Predictions of a model fitted to DFT for known or invented materials.

When NiY7O4 (space group No. 160) is calculated with ML-r2SCAN, the size of the spin polarisation at Fermi level is 8.0 %.
We ran ML-r²SCAN+rVV10 and r²SCAN on Mo3Se2S20 (space group No. 1) and found that its largest longitudinal d is 4.9 pC/N.
When vanadium diboride on gallium phosphide (100) is calculated with ML-r²SCAN with HSE06 band edges (remark: this method failed a lab check), the hole barrier is 1.14 eV.
We ran ML-r2SCAN on Rb2Sr(SeO3)2 (space group No. 122) and found that its hole mass (in the ab plane) is 6.2 m_e.
We ran ML-r²SCAN+rVV10, against HSE06's band edges on Au on Zn's site in Cd2Zn2PTe2Br (space group P-1) and found that its defect's deepest level, from the nearer band edge is 0.74 eV.
When Ti2CrAl (space group P4/mmm) is calculated with ML-r2SCAN, the magnon bandwidth is 396 meV.
When TiSn(BO3)2 (space group No. 148) (absolute temperature 300 K) is calculated with ML-r2SCAN, the frequency below which heat is carried (90%) is 336 cm-1.
We ran ML-r2SCAN on a (110) slab of PtS-type PtO (from the bulk band edges) and found that its electron affinity is 5.42 eV.